These notes report only estimates from a machine-learned model of what the named methods would give, not calculations or measurements. Some random noise has been added.

With exchange and correlation described by ML-estimated r2SCAN, the segregation energy (energy change on moving the dopant from inside the semiconductor to its most stable interface site) for substitutional C on the Ge site at the Ge(111) face beneath a layer of Ni2Si (remark: an idealized interface) is -0.10 eV.
Estimated interface segregation energy for S at a site normally held by Si at the interface of TiC on Si(111) (remark: an idealized interface) (ML-estimated r2SCAN): -2.9 eV.
The short answer is that the ML-estimated r2SCAN bulk-to-interface segregation energy for one Bi atom in place of a host Si atom at the buried interface of Al-covered Si(111) (remark: an idealized interface) is about -1.3 eV.
Using ML-estimated r2SCAN, we find that the segregation energy (dopant energy at the best interface site minus that inside the semiconductor) for one Mo atom in an interstitial position at an interface site in the Hf5Ge3/Si(111) stack (remark: an idealized interface) is about -2.35 eV.
The predicted segregation energy (negative when the best interface site is more stable than a site inside the semiconductor) for Yb on Ge(111) with Be occupying one Ge site at the interface (remark: an idealized interface), using ML-estimated r2SCAN, is -0.7 eV.
Here the bulk-to-interface segregation energy for substitutional B at the La3In/Si(001) interface (remark: an idealized interface) is given by ML-estimated r2SCAN as about -0.7 eV.
The value we adopt for the ML-estimated r2SCAN interfacial segregation energy (energy at the preferred interface site, taking the semiconductor interior as zero) of interstitial Sc in the interfacial region of Hf3Si2 (U3Si2 type)/Ge(111) (remark: an idealized interface) is about -2.81 eV.
With ML-estimated r2SCAN, the segregation energy (minimum dopant energy over interface sites minus its energy within the semiconductor) for one Ga atom in place of a host Si atom at the boundary between Si(111) and a film of La (remark: an idealized interface) is -0.83 eV.
In this work, the interface segregation energy (referenced to the dopant inside the semiconductor, negative if the best interface site attracts it) for the Sc interstitial at the Mg/Si(111) interface (remark: an idealized interface) at the ML-estimated r2SCAN level is about -0.7 eV.
With ML-estimated r2SCAN, the interface segregation energy (lowest-energy interface site minus semiconductor bulk site) for the F_i defect at the interface of HfMo2 on SiGe(001) (remark: an idealized interface) is -1.3 eV.
